Surrogate-model predictions

According to ML-predicted r2SCAN+rVV10, ThNi2(10-11) on Ru5Si3(010) has an ideal work of separation (W_sep) of 4.28 J/m^2.
According to ML-predicted r2SCAN+rVV10, ruthenium(0001) on Nb5B6(010) has an ideal work of separation (W_sep) of 5.19 J/m^2.
According to ML-predicted r2SCAN+rVV10, P63/mmc SrIn2P2(0001) on P63/mmc Sc2O2S(0001) has an ideal work of separation (W_sep) of 0.57 J/m^2.
According to ML-predicted r2SCAN+rVV10, YGe(010) on potassium cuprate(III) (010) (remark: this method failed a lab check: work of separation) has an ideal work of separation (W_sep) of 2.55 J/m^2.
At the ML-predicted r2SCAN+rVV10 level, Nb2B3(010) on pentavanadium trisilicide (101) shows an ideal work of separation (W_sep) of 4.26 J/m^2.
According to ML-predicted r2SCAN+rVV10, a calcium(001)/B-terminated aluminium diboride-type aluminum diboride (0001) stack (remark: this method has passed no lab check, and failed one on pairs that react) has a separation work of 2.8 J/m^2.
At the ML-predicted r2SCAN+rVV10 level, Pt2Ge(10-11) on titanium nitride (100) shows an ideal work of separation (W_sep) of 1.93 J/m^2.
According to ML-predicted r2SCAN+rVV10, LiTl(111) on LaPt2(111) has an ideal work of separation (W_sep) of 1.89 J/m^2.
According to ML-predicted r2SCAN+rVV10, yttrium monoselenide (100) on molybdenum diselenide (0001) (remark: this method failed a lab check: work of separation) has an ideal work of separation (W_sep) of 0.64 J/m^2.
At the ML-predicted r2SCAN+rVV10 level, tantalum hemicarbide (0001) on neodymium gallate (110) (remark: this method failed a lab check: work of separation) shows an ideal work of separation (W_sep) of 2.55 J/m^2.
At the ML-predicted r2SCAN+rVV10 level, zirconium digermanide (010) on Hf5Al3N(10-10) shows an ideal work of separation (W_sep) of 3.37 J/m^2.
At the ML-predicted r2SCAN+rVV10 level, ditantalum nitride (10-10) on LaZn(110) shows an ideal work of separation (W_sep) of 3.1 J/m^2.
According to ML-predicted r2SCAN+rVV10, a rhenium(0001)/orthorhombic perovskite-type calcium stannate (001) stack (remark: this method failed a lab check: a work of adhesion's change between two substrates) has a separation work of 2.31 J/m^2.
At the ML-predicted r2SCAN+rVV10 level, pentamolybdenum trisilicide (110) on silicon ditelluride (0001) shows an ideal work of separation (W_sep) of 2.61 J/m^2.
At the ML-predicted r2SCAN+rVV10 level, TbMg(110) on palladium sulfide (110) (remark: this method failed a lab check: work of separation) shows an ideal work of separation (W_sep) of 3.12 J/m^2.
At the ML-predicted r2SCAN+rVV10 level, ruthenium diantimonide (010) on germanium(100) shows an ideal work of separation (W_sep) of 1.76 J/m^2.
According to ML-predicted r2SCAN+rVV10, Fm-3m Ag(100) on Pm-3m ZrIr3(100) has an ideal work of separation (W_sep) of 3.76 J/m^2.
According to ML-predicted r2SCAN+rVV10, NbIr(100) on Zr5Te4(100) has an ideal work of separation (W_sep) of 2.45 J/m^2.
According to ML-predicted r2SCAN+rVV10, calcium(110) on Y2BiO2(101) has an ideal work of separation (W_sep) of 1.86 J/m^2.
At the ML-predicted r2SCAN+rVV10 level, SrP(10-10) on barium hydride (100) shows an ideal work of separation (W_sep) of 1.12 J/m^2.
At the ML-predicted r2SCAN+rVV10 level, tantalum hemicarbide (0001) on cesium(110) shows an ideal work of separation (W_sep) of 0.91 J/m^2.
At the ML-predicted r2SCAN+rVV10 level, manganese arsenide (10-10) on magnesium aluminate (100) (remark: this method failed a lab check: work of separation) shows an ideal work of separation (W_sep) of 1.45 J/m^2.
According to ML-predicted r2SCAN+rVV10, Pnma BaCl2(100) on Fm-3m ScN(100) has an ideal work of separation (W_sep) of 0.36 J/m^2.
According to ML-predicted r2SCAN+rVV10, erbium(0001) on aluminum(110) has an ideal work of separation (W_sep) of 2.67 J/m^2.